Machine-learning estimates for known or invented materials.

We ran an ML model of a dielectric-dependent hybrid with spin–orbit coupling on the β-(Al0.75In0.25)2O3/β-(In0.125Ga0.875)2O3 heterojunction, strained to β-Al0.5In0.25Ga1.25O3 (010) (remark: this method failed a lab check) and found that its hole barrier from the first layer into the second is -0.20 eV.

When the SrSn0.5Ti0.5O3/LaScO3 heterojunction, strained to KTaO3 (001) is calculated with an ML model of a dielectric-dependent hybrid with spin–orbit coupling (remark: this method failed a lab check), the hole barrier from the first layer into the second is -0.32 eV.

When the LaSc0.25Lu0.75O3/Sr0.5Pb0.5TiO3 heterojunction, strained to SrTiO3 (001) is calculated with an ML model of a dielectric-dependent hybrid with spin–orbit coupling (remark: this method failed a lab check), the hole barrier from the first layer into the second is -0.57 eV.

When the PbTiO3/LaAl0.5Sc0.5O3 heterojunction, strained to SrTiO3 (001) is calculated with an ML model of a dielectric-dependent hybrid with spin–orbit coupling (remark: this method failed a lab check), the hole barrier from the first layer into the second is 1.24 eV.

When Sr0.5Ca0.5TiO3/Ba0.5Ca0.5SnO3 on Ca0.5Pb0.5Zr0.75Ti0.25O3(001) is calculated with an ML model of a dielectric-dependent hybrid with spin–orbit coupling (remark: this method failed a lab check), the hole barrier from the first layer into the second is 1.00 eV.

We ran an ML model of a dielectric-dependent hybrid with spin–orbit coupling on the β-AlIn0.25Ga0.75O3/β-Al1.25In0.5Ga0.25O3 heterojunction, strained to β-In0.25Al1.75O3 (−201) (remark: this method failed a lab check) and found that its hole barrier from the first layer into the second is -0.19 eV.

We ran an ML model of a dielectric-dependent hybrid with spin–orbit coupling on the PbHf0.75Sn0.25O3/CaZr0.75Ti0.25O3 heterojunction, strained to Ba0.5Pb0.5TiO3 (001) (remark: this method failed a lab check) and found that its hole barrier from the first layer into the second is 1.01 eV.

We ran an ML model of a dielectric-dependent hybrid with spin–orbit coupling on β-Al0.25In0.25Ga1.5O3/β-LuGaO3 on β-AlGaO3(010) (remark: this method failed a lab check) and found that its hole barrier from the first layer into the second is -0.27 eV.

When the β-Ga2O3/β-(Al0.125Ga0.875)2O3 heterojunction, strained to β-In0.25Ga1.75O3 (001) is calculated with an ML model of a dielectric-dependent hybrid with spin–orbit coupling (remark: this method failed a lab check), the hole barrier from the first layer into the second is 0.00 eV.

We ran an ML model of a dielectric-dependent hybrid with spin–orbit coupling on the BiScO3/Sr0.5Ca0.5HfO3 heterojunction, strained to SrTiO3 (001) (remark: this method failed a lab check) and found that its hole barrier from the first layer into the second is 1.38 eV.

When the Y0.5Bi0.5InO3/Ba0.5Pb0.5Sn0.25Ti0.75O3 heterojunction, strained to PbTiO3 (001) is calculated with an ML model of a dielectric-dependent hybrid with spin–orbit coupling (remark: this method failed a lab check), the hole barrier from the first layer into the second is 0.32 eV.

When the K0.5Ag0.5NbO3/AgTaO3 heterojunction, strained to LaInO3 (001) is calculated with an ML model of a dielectric-dependent hybrid with spin–orbit coupling (remark: this method failed a lab check), the hole barrier from the first layer into the second is -0.07 eV.